Machine-learning estimates, not calculations

compound  case  theory  binding energy (positive if they attract) (between neutral defects) [eV]
hafnon, HfSiO4  Al at a Si site paired with Sb at a Hf site  surrogate HSE06  4.64